# Surrogate-model predictions (not calculations)

compound & symmetry & case & method & remark & result \\
\hline
Rb₂C₆O₄Br₂·2H₂O & P2₁/c & - & ML-r²SCAN+rVV10 & - & elastic shear modulus 10 GPa \\
Zn₃Co₆Ru & P2₁/m & (100) face & ML-RPBE & - & adsorption energy of atomic hydrogen at the GGA-RPBE level -0.3 eV \\
amorphous Si₀.₈₅Y₀.₁₅OxNy (N/(N+O) = 0.24) & - & - & ML-r2SCAN & a learned potential made the glass & formation energy per atom (ΔEf) -2.5 eV atom⁻¹ \\
InScSe₂ & R3m & F substituting for Se, growth conditions most conducive to defect formation & ML-r²SCAN+rVV10 with HSE06 band edges & further charges may be stable & formation energy with the Fermi level at midgap 1.2 eV \\
TiCuGdLaO₆ & Pc & - & ML-r²SCAN+U & - & elastic shear modulus 71 GPa \\
CoFe₄Ti₂Zr & R3m & - & ML-r2SCAN & - & formation energy -0.2 eV atom⁻¹ \\
SnCd₂Ni₃ & P4mm & (100) face & ML-r2SCAN & - & surface energy σ 1.2 J/m2 \\
ScBaSi & P4/nmm & - & ML-r²SCAN+rVV10 & - & formation energy -0.6 eV atom⁻¹ \\
Ga₂Co₂Ta₃ & I4/mmm & - & ML-r2SCAN & - & elastic shear modulus 73 GPa \\
In₆Sb₂AsP₃ & P1 & - & ML-HSE06+D3 & - & estimated Eg 0.8 eV \\
LaSbO4 & C2/c & (110) surface, from the bulk band edges & ML-HSE06 & - & ionization energy 6.2 eV \\
tetragonal NbP(001)/half-Heusler HoNiSb(100) & - & - & ML-r²SCAN+rVV10 with HSE06 band edges & this method failed a lab check; 4f levels left out & Ec − EF at the interface 0.2 eV \\